Within ML-DFT (r2SCAN), La3Mg3In2 (P-62m) is found to have an average imaginary part of the interband relative permittivity (800–2500 nm) of 37.9.

Within ML-r2SCAN+rVV10, Ca3CeZrS7 (P1) is found to have a stiffness coefficient c44 of 31.7 GPa.

ordered Ba₂Mg₀.₇₅Zn₀.₂₅P₂ (P2₁) was studied in ML-r2SCAN+rVV10, where its phonon cut-off frequency ν_max equals 346 1/cm.

Er₂O₂Se(01-11) (P-3m1) grown on ZrGeO₄(001) (I4₁/a) was studied in ML-r2SCAN+rVV10, where its interface dipole equals -0.40 eV.

Within ML-DFT (r2SCAN), ZrPt₂Cu₂ (C2/m) is found to have an absorptive part ε2 of the complex permittivity for 633 nm light of 22.3.

Within ML-DFT (r2SCAN), Rh₆Si₂As₃Se (C2/m) is found to have a 700–1350 nm absorption cross section per volume of a sphere in water in the small-particle limit of 4.62 μm²/μm³.

Ga₇Cu₁₀Mo₄Pt (P4/mmm) was studied in ML-DFT (r2SCAN), where its spin polarisation of the current equals -2 %.

Within ML-DFT (r2SCAN), YIn₃O₆ (I2₁2₁2₁) is found to have a mean atomic volume of 13.7 Å^3/atom.

YSc6Zn8CdGa8 (P-4m2) was studied in ML-DFT (r2SCAN), where its unscreened free-carrier plasma energy ħω_p equals 3.50 eV.

KFe₂Nb₂O₁₀H₃ (C2/m) was studied in ML-r2SCAN+U, where its Curie-Weiss temperature θCW equals -182 K.

Li3LaY2Se6 (C2/m) was studied in ML-DFT (r2SCAN), where its maximum phonon gap equals 1 1/cm.

Ti₃Zn (P6₃/mmc) was studied in ML-DFT (r2SCAN), where its absorptive part ε2 of the complex permittivity for 633 nm light equals 23.4.